Ag3Ga on amorphous ZrO2 by ML-DFT-r2SCAN (remark: a learned potential made the glass; this method failed a lab check) => EWF 4.02 eV
Lu3Ni on amorphous Al2O3 with 2 O/nm² between them by ML-DFT-r2SCAN (remark: a learned potential made the glass; this method failed a lab check) => EWF 3.33 eV